Output of a DFT surrogate for materials that may not exist.

LiYMg2Se4 (P2/m) by ML-hybrid DFT (HSE06) -> predicted bandgap 2.37 eV
Ba$_2$NiPt$_4$Sb$_3$ (No. 115) by ML-hybrid DFT (HSE06) -> predicted bandgap 0.00 eV
C$_{24}$H$_{22}$K$_2$O$_{12}$P$_4$ (No. 8) by ML-hybrid DFT (HSE06) -> predicted bandgap 4.57 eV
Na$_2$MgSiS$_4$ (No. 70) by ML-hybrid DFT (HSE06) -> predicted bandgap 4.28 eV
Tl$_2$Pb$_2$S$_3$ (No. 166) by ML-hybrid DFT (HSE06) -> predicted bandgap 0.65 eV
Ca$_2$LaMoO$_6$ (No. 12) by ML-hybrid DFT (HSE06) -> predicted bandgap 1.63 eV
C$_{14}$H$_9$O$_{10}$N$_2$Yb (No. 1) by ML-hybrid DFT (HSE06) -> predicted bandgap 3.56 eV
La$_6$GeTe$_5$ (No. 12) by ML-hybrid DFT (HSE06) -> predicted bandgap 0.00 eV
RhGeAgSn (F-43m) by ML-hybrid DFT (HSE06) -> predicted bandgap 0.00 eV
NaBCl$_4$ (No. 11) by ML-hybrid DFT (HSE06) -> predicted bandgap 7.22 eV
Rb$_2$Mg$_2$BiAs (No. 99) by ML-hybrid DFT (HSE06) -> predicted bandgap 1.23 eV
TmPtRhTe$_4$ (No. 74) by ML-hybrid DFT (HSE06) (remark: 4f levels left out) -> predicted bandgap 0.00 eV
CdInSeP (I212121) by ML-hybrid DFT (HSE06) -> predicted bandgap 1.35 eV
ZnLa4Cu6S10 (P1) by ML-hybrid DFT (HSE06) -> predicted bandgap 2.30 eV
Si$_9$H$_{13}$ClS$_4$ (No. 4) by ML-hybrid DFT (HSE06) -> predicted bandgap 3.97 eV
Cs$_3$BeCl$_5$ (No. 140) by ML-hybrid DFT (HSE06) -> predicted bandgap 6.61 eV
CsLaCd2Te2S2 (R-3m) by ML-G0W0 with spin-orbit coupling -> predicted bandgap 2.72 eV
Mg$_{24}$RhN$_{15}$ (No. 148) by ML-HSEsol -> predicted bandgap 1.63 eV
Y8Al7RhO24 (P-1) by ML-hybrid DFT (HSE06) -> predicted bandgap 4.33 eV
KCuTe2 (P21/c) by ML-hybrid DFT (HSE06) -> predicted bandgap 1.10 eV
Li$_6$Cu$_4$S$_5$ (No. 12) by ML-hybrid DFT (HSE06) -> predicted bandgap 2.25 eV
TiTaO$_4$ (No. 44) by ML-hybrid DFT (HSE06) -> predicted bandgap 1.58 eV
Zn5SCl4 (C2) by ML-hybrid DFT (HSE06) -> predicted bandgap 2.81 eV
In$_3$Ir$_5$S$_{12}$ (No. 74) by ML-hybrid DFT (HSE06) -> predicted bandgap 1.47 eV